## ScInAl2O6 [P21/m]
an ML model of a calculation of effective masses (r²SCAN on HSE06's structure, without spin-orbit coupling) results
average hole effective mass: 2.64 m_e

## MgₓZn₁₋ₓO (x = 0.3125)/AlN heterostructure, strained to GaN (101̄0)
ML-HSE06 with spin–orbit coupling results
remark: this method failed a lab check
valence band offset ΔE_v (positive if lower in the second layer): 0.40 eV

## InₓAl₁₋ₓAs (x = 0.8125)/In₀.₆₈₇₅Ga₀.₃₁₂₅As₀.₅P₀.₅ heterostructure, strained to InP₀.₉₃₇₅Sb₀.₀₆₂₅ (001)
ML-HSE06 with spin–orbit coupling results
remark: this method failed a lab check
valence band offset ΔE_v (positive if lower in the second layer): 0.11 eV

## BL Mn₃Te₄
ML-r²SCAN+rVV10 results
remark: this method failed a lab check
work of separation: 0.505 J m⁻²